Rough figures, taken from calculations and perturbed at random.

Estimated E(impurity at interface) − E(impurity in bulk Si) for Be in place of Ge or Si at the interface of Ge on Si(110) (1.59×10¹⁴ per cm²) (approximate DFT-HSE06): about -1.2 eV.
The entry for the Si/Si$_{0.75}$Ge$_{0.25}$(001) heterojunction with Li incorporated interstitially at the interface (at a coverage of 1.66 × 10¹⁴ atoms cm⁻²) (remark: the alloy is an ordered stand-in) records the approximate DFT-HSE06 segregation energy E$_{seg}$ from the Si$_{0.75}$Ge$_{0.25}$ interior as about 0.03 eV.
System: the Si–Sr complex (Si$_{Al}$–Sr$_{La}$) in rhombohedral perovskite lanthanum aluminate; functional: approximate DFT-HSE06; pairing energy (energy released on pairing) for Si$_{Al}^{1+}$ + Sr$_{La}^{1-}$ -> (Si$_{Al}$–Sr$_{La}$)$^{0}$: about 0.03 eV.
For a system consisting of Ga_Si at the a-Ti$_{0.50}$Si$_{0.50}$/Si interface (wide sample 6, layer 1, site 5, nearest neighbors: 1 Ti, 4 Si), the approximate r2SCAN (VASP, relaxed) change in electron Schottky barrier height is 0.02 eV.
The value we adopt for the approximate DFT-HSE06 pairing energy (energy released on pairing) for neutral defects of B on Si's site next to F on C's site in 4H-SiC (P63mc) is 4.10 eV.
The approximate DFT-HSE06 number for the trap level E$_t$ − E$_v$ (2+/2-) of C on O's site next to Si on Hf's site in monoclinic HfO2 (P21/c) is about 3.48 eV.
The short answer is that the approximate PBE0 trap level E$_t$ − E$_v$ (4+/3+) for Mg on Al's site next to N on O's site in rhombohedral LaAlO3 (R-3c) is about 0.7 eV.
We report the approximate r2SCAN+rVV10 with HSE06 band edges VBO (Bi$_2$Te$_2$S relative to MgAl$_2$S$_4$) for MgAl2S4 on Bi2Te2S (remark: this method failed a lab check: barrier for holes) as 0.68 eV.
In the case of migration of the Se$_{Si}$–V$_{Si}$ pair in silicon (Si) (No. 227, diamond-cubic, charge state 0, unpaired electrons: 2) (remark: If the spin changes on the way, to 0 unpaired electrons, the barrier in r2SCAN could be as low as 2.00 eV; If the spin changes on the way, to 0 unpaired electrons, the barrier in HSE06 could be as low as 2.01 eV), the highest saddle-point energy for solute jumps from approximate DFT-HSE06 is 0.7 eV.
If approximate DFT-r2SCAN is used for the C–Ti complex (C$_{O}$–Ti$_{Zr}$) in monoclinic zirconia, the resulting lowest total energy found for defects 4.94 Å apart minus that of the nearest pair in the -2 charge state is 0.3 eV.
The short answer is that the approximate DFT-HSE06 segregation energy E$_{seg}$ from the GaAs interior for silicon sitting on aluminum or gallium sites where the AlAs layer meets the underlying GaAs(001) (at a coverage of 1.56 × 10¹⁴ atoms cm⁻²) is about 0.01 eV.
